Estimates, from a fitted model

# ML-estimated atomic volume [Å³]
ErNiS$_2$ (erbium nickel sulfide) | 18.17
Sr$_5$Sb$_9$ (strontium antimonide) | 31.9
V$_6$BaS$_{11}$ (vanadium barium sulfide) | 18.04
Sm2Te4SO14 | 14.75
BrCl$_2$Cs | 34.7
Sr4Sm4Zn3PtO15 (P63mc) | 13.80
HoIO | 23.5
B$_4$Cu$_3$O$_{11}$Sr$_2$ | 11.98
Mn$_2$ZnPdO$_6$ (manganese zinc palladium oxide) | 10.52
Ba4Ti3PtO12 | 13.36
triclinic BrH$_7$N$_9$O$_2$ (P1) | 10.64
tetragonal Yb-Y-Ni-In compound Yb$_{6.5}$Y$_{0.5}$Ni$_4$In$_{13}$ (P4/m) | 22.3
KH2P4N5O6 | 12.45
MnH₅C₃O₂F₃ | 10.34
Ca-Tb-Ru compound CaTbRu | 25.4
B6H6AuC2Cl6 | 15.42
Bi$_4$NiSi$_3$ | 26.1
Ba$_7$Cl$_6$O$_{12}$V$_2$Zn$_3$ | 19.34
Cl$_2$CoO$_3$Sb$_2$ | 18.91
Cs$_2$MgI$_4$ (cesium magnesium iodide) | 47.1
Sr$_{0.54}$La$_{0.75}$Fe$_{0.46}$Ni$_{0.25}$O$_3$ | 12.75
NiNb$_{1.96}$Ta$_{0.04}$O$_6$ (nickel niobium tantalum oxide) | 11.13
OSeTi | 17.16
triclinic B$_{26}$Br$_2$Ge$_2$H$_{26}$O$_3$ (P$\bar{1}$) | 11.25